# Learned estimates of DFT results for materials that may not exist

EuAl3 [P63/mmc], (10-11) surface by ML-RPBE → E_ads(S) from RPBE -2.05 eV
ZrMo2Al4 [I4/mmm], (101) surface by ML-RPBE → E_ads(C) from RPBE 1.78 eV
TaNb2Zn4N13 [P-4m2], (112) surface by ML-RPBE → E_ads(H) from RPBE -0.65 eV
CeCo2P2(001) surface [I4/mmm] by an ML model of the study of adsorption in HSE06+D4 (starting from r2SCAN+rVV10's structures) → S adsorption energy (HSE06+D4) -2.69 eV
FePt9Zn2 [P4/mmm], (103) surface by ML-RPBE → RPBE Ead(OH) 0.34 eV
HgW6NO20(001) surface [P4212] by an ML model of the study of adsorption in HSE06 (starting from r2SCAN's structures) → H2O adsorption energy (HSE06) -0.99 eV
TeO2(01-12) surface [P3221] by ML-RPBE → RPBE Ead(OH) 1.67 eV
TaCr4 [C2/m], (100) surface by ML-r2SCAN → r²SCAN ΔE_ads(O) -2.40 eV